1. monoclinic RbKMgSiTe4 (No. 15): ML-hybrid DFT (HSE06) predicted band gap 2.20 eV
2. Ba5Ca10Sn3Br12 (Fddd): ML-DFT (r2SCAN) predicted band gap 0.00 eV
3. trigonal molybdenum(III) oxide (Mo2O3) (No. 156): ML-DFT (r2SCAN) electronic permittivity 8.6
4. junction between Sr0.5Ca0.5TiO3 and silver niobate, pseudomorphic on SrTiO3(001): an ML model of a dielectric-dependent hybrid + spin-orbit coupling (remark: this method failed a lab check) electron barrier from the first layer into the second -0.74 eV
5. hexagonal LaAl3Ni2 (No. 191): ML-DFT (r2SCAN) plasma frequency 4.51 eV
6. triclinic Ti5Ga6Sn4Rh5 (No. 2): ML-DFT (r2SCAN) bulk modulus 130 GPa
7. K2Cr2SbS6 (C2/m): ML-r2SCAN and HSE06 electronic permittivity 6.00
8. SrMg2Ga2N4 (Cm): ML-r2SCANh (remark: without LO-TO splitting) highest zone-center phonon 727 cm-1
9. TlBO2 (Pnma), B on Tl's site, in the growth that favours it most: ML-r2SCAN with HSE06 band edges (remark: further charges may be stable) formation energy with Fermi level in mid gap 2.43 eV
10. CaSbO2At (Cmcm): ML-DFT (r2SCAN) bulk modulus 45.0 GPa
11. YCuO2(11-22)/Ga2AsP(100) [zincblende (110)] interface, fit 3: ML-r2SCAN+rVV10 (remark: this method failed a lab check) work of separation 1.21 J/m²
12. tetragonal ordered Rb2Te0.8S0.2 (No. 87), at T = 300 K: ML-r2SCAN+rVV10 isotopically pure lattice thermal conductivity 0.90 W/(m K)
13. bilayer Li2Pt(OH)6: ML-r2SCAN+rVV10 (remark: this method failed a lab check) work of separation 0.720 J/m²
14. CsLa2Si2 (Fmmm): ML-DFT (r2SCAN) shear modulus 15.0 GPa
15. tetragonal Hf3Sc9Zn4Ir16 (1 0 0) (No. 83): ML-RPBE adsorption energy of OH by RPBE -1.39 eV
16. amorphous Fe83Si17 oxide: ML-DFT (r2SCAN) (remark: a learned potential made the glass) static dielectric constant 12.1
17. tetragonal SrCaTi2O6 (No. 107): ML-r2SCANh electronic permittivity 5.05
18. orthorhombic Hf4MnGa3 (No. 25): ML-DFT (r2SCAN) predicted band gap 0.00 eV
19. monoclinic Ni2HfF6 (No. 14): ML-r2SCAN+U formation energy -2.82 eV/atom
20. monoclinic K2PbSeS (No. 14): ML-hybrid DFT (HSE06) electronic permittivity 4.58
21. amorphous SiO2–HfO2 dielectric stack incorporating a layer of Th–Mo–O with cation fractions of 75% Th and 25% Mo: ML-DFT (r2SCAN) (remark: a learned potential made the glass; this method failed a lab check; the HfO2 is largely crystalline) threshold shift -0.314 V
22. monoclinic Cu2HgO3 (No. 15): ML-DFT (r2SCAN) electronic permittivity 6.97
23. Na5CoO2S (P4/mmm), (001) surface, from the bulk band edges: ML-hybrid DFT (HSE06) ionization potential 3.39 eV
24. orthorhombic Sc2AgGe3 (No. 69), neutral Sc vacancy, scandium-rich environment: ML-DFT (r2SCAN) formation energy 2.22 eV